orthorhombic ZnSiO₃ (zinc metasilicate) in Amm2, orthorhombic by ML-HSE06 hybrid DFT -> estimated band gap 5.15 eV
monoclinic La₂AlN₃ in C2/c, monoclinic by ML-r2SCAN+rVV10 -> B_0 136 GPa
a-ZrO₂ with an IrMg metal gate, with 7 interfacial O atoms per nm² by ML-r2SCAN meta-GGA (remark: a learned potential made the glass; this method failed a lab check) -> effective workfunction Φ_eff 4.09 eV
rhombohedral BaSc₄SiTe₇ in R-3m, rhombohedral by ML-r2SCAN meta-GGA -> estimated band gap 0.00 eV
cubic Na₃AsSe₄ in P-43m, cubic, Naᵢ center by ML-r2SCAN+rVV10 with HSE06 band edges (remark: further charges may be stable) -> charge-state transition level (+/0) referenced to the VBM 1.72 eV
rhombohedral Ni₃Se₈(10-11) slab in R-3, rhombohedral by ML-RPBE -> E_ads of OOH (RPBE) 4.27 eV
SrLaNbVO6 in Pc, at 300 K by ML-r2SCAN+U -> lattice thermal conductivity κ_pure of isotopically pure material 4.1 W m-1 K-1
monoclinic UO₃ (uranic oxide) in P2₁/c, monoclinic, (001) facet, from the bulk band edges by ML-HSE06 hybrid DFT -> ionization potential 8.59 eV
non-crystalline aluminum tantalum yttrium silicon oxide (Al₀.₄₃Ta₀.₂₅Y₀.₁₇Si₀.₁₅O₁.₈₂₅) by an ML model of a learned potential -> density 4.70 g/cm³
orthorhombic ZnInSbTe in Pmm2, orthorhombic by ML-r2SCAN+rVV10 -> estimated band gap 0.47 eV
solid solution of cadmium in tantalum at a temperature of 600 K by ML-r2SCAN meta-GGA -> grain-boundary segregation free energy ΔG_seg -0.42 eV
triclinic In₅BiSe in P-1, triclinic by ML-r2SCAN meta-GGA -> electrical resistivity at 300 K 50 uOhm cm
tetragonal NaCeF₄ in I4₁/amd, tetragonal by ML-r2SCAN+U -> formation enthalpy -3.92 eV atom⁻¹
amorphous Ti61Zr39 oxynitride with 11% N by ML-r2SCAN meta-GGA (remark: a learned potential made the glass) -> low-frequency dielectric constant 29.3
orthorhombic AgAlO₂ (silver aluminium oxide) in Pna2₁, orthorhombic, Al(Ag) center by ML-DD-RSH-CAM (remark: further charges may be stable) -> charge-state transition level (+/0) referenced to the VBM 3.31 eV
monoclinic Er₂CoSi₂ in C2/m, monoclinic by ML-DFT (PBEsol) -> B_0 112 GPa
tetragonal Ga₂PBr₃ in I-42d, tetragonal by ML-DD-RSH-CAM with spin-orbit coupling -> estimated band gap 3.79 eV
Ca2As2O7 in P-1, (102) surface by ML-r2SCAN+rVV10 -> specific surface energy 0.79 J/m²
Ba₀.₅Sr₀.₅Ti₀.₅Ge₀.₅O₃/BiIn₀.₅Y₀.₅O₃, strained to AgTaO₃ (001) by an ML model of a dielectric-dependent hybrid + spin-orbit coupling (remark: this method failed a lab check) -> valence band lineup (first layer measured from the second layer) -1.01 eV
monoclinic Rb₅TlCl₆ in C2/m, monoclinic by ML-r2SCAN+rVV10 -> valence-band hole effective mass 9.3 m_0
non-crystalline Ge-S-As (39 at.% S and 21 at.% As, balance Ge) by ML-r2SCAN+rVV10 (remark: a learned potential made the glass) -> Young's modulus E 35.5 GPa
Fd-3m MgSc2S4(100) on Fm-3m BaTe(100) by ML-r2SCAN+rVV10 with HSE06 band edges -> valence band lineup (film measured from the substrate) -1.63 eV
monoclinic Na₆La₄Al₃B₃O₁₈ in Pm, monoclinic by ML-r2SCAN meta-GGA -> valence-band hole effective mass 4.9 m_0
Y2O2(SeO4) in I41/acd, Dy on O's site by ML-HSE06 hybrid DFT (remark: further charges may be stable; 4f levels left out) -> charge-state transition level (+/0) referenced to the VBM 3.20 eV
4H-SiC/a-Tm₀.₇Mg₀.₃O₁.₃₅ interface by ML-r2SCAN with hybrid band edges (remark: a learned potential made the glass; this method failed a lab check; 4f levels left out) -> conduction-edge offset (insulator relative to the semiconductor) 0.04 eV
cubic MgScPd₃Ru₃ in Pm-3m, cubic by ML-r2SCAN meta-GGA (remark: without LO-TO splitting) -> maximum zone-center phonon frequency (no LO-TO splitting) 268 cm-1
LaIr5 on Si(110) by ML-r2SCAN meta-GGA -> areal energy density of the interface -1.81 J/m²
MoP on InAlP2(110) by ML-r2SCAN meta-GGA -> areal energy density of the interface 1.40 J/m²
orthorhombic PtF₄(110)/cubic PrH₂(110), lattice match 2 by ML-r2SCAN+rVV10 (remark: this method failed a lab check) -> separation work 4.51 J/m²
film of hexagonal NbN(10-10) on monoclinic Ga₂S₃(010) by ML-r2SCAN+rVV10 with HSE06 band edges (remark: this method failed a lab check) -> electron barrier height 2.01 eV
monoclinic NdInTe₃ in Cc, monoclinic by ML-r2SCAN+rVV10 -> Tr(κ_L)/3 of the isotopically pure material at room temperature (BTE, r2SCAN functional) 0.79 W m-1 K-1
PdH on a GaN(000-1) substrate by ML-r2SCAN with HSE06 band edges (remark: this method failed a lab check) -> electron barrier height 0.56 eV